These calculated values have been blurred a little, so none is exact.

[approximate r²SCAN] The upper bound on the migration barrier (within the (0 1 0) plane) for Pd migration by the interstitial mechanism in HfO2 (Pca21, polar orthorhombic, charge 0) is about 1.29 eV.
The approximate r²SCAN result for the upper bound on the migration barrier (in all three dimensions) of Mg migration by the interstitial mechanism in AlN (P63mc, wurtzite, charge +2) is about 2.62 eV.
The value we adopt for the approximate r²SCAN upper bound on the migration barrier (in all three dimensions) of C$_{i}$ migration in orthorhombic yttrium fluoride (Pnma, orthorhombic, net charge +4) is 2.6 eV.
Turning to Ti$_{i}$ migration in orthorhombic hafnium oxide (Pca2$_1$, polar orthorhombic, net charge +4), the approximate r²SCAN upper bound on the migration barrier (within the (0 1 0) plane) amounts to 2.8 eV.
